tetragonal WMo₆ (I4/mmm) was studied in ML-r2SCAN, where its K0 equals 279 GPa. amorphous tungsten lanthanum oxide (W₀.₇₉La₀.₂₁O₂.₆₈₅) was studied in ML-r2SCAN (remark: a learned potential made the glass), where its total dielectric constant (electronic + ionic) equals 11.4. Within ML-r2SCAN, the Pd_Sc–Sc_Pd double antisite in tetragonal ScPd₂ (I4/mmm) (charge: 0) is found to have a total energy change on exchanging the positions of two nearby atoms of 2.15 eV. Within ML-r2SCAN, quasi-harmonic to first order, orthorhombic Zr₂NbAl (Cmcm) is found to have a r²SCAN orientation-averaged coefficient of linear thermal expansion at 300 K of 7.8 ppm/K.